# Output of a DFT surrogate for real and hypothetical materials

Within ML-DFT (r2SCAN), LaY2Co9 (R-3m) is found to have a plasma energy ħω_p of 2.82 eV.
ScTaGa2Ru3Pt8 (I4/mmm) was studied in ML-DFT (r2SCAN), where its plasma energy ħω_p equals 3.40 eV.
VRu₄Ga₃ (No. 166) was studied in ML-DFT (r2SCAN), where its plasma energy ħω_p equals 3.89 eV.
La₈Zn₂Ge (No. 12) was studied in ML-DFT (r2SCAN), where its plasma energy ħω_p equals 2.23 eV.
Within ML-DFT (r2SCAN), Zr₆HoSb (No. 200) is found to have a plasma energy ħω_p of 3.37 eV.
Within ML-DFT (r2SCAN), Sm₃Y₄Al₂₈Fe₆ (No. 40) is found to have a plasma energy ħω_p of 1.87 eV.
Within ML-DFT (r2SCAN), Pu₂Tl₇Ga₇ (No. 166) is found to have a plasma energy ħω_p of 2.89 eV.
LiNb₈CuSe₁₆ (No. 194) was studied in ML-r²SCAN+rVV10, where its plasma energy ħω_p equals 1.67 eV.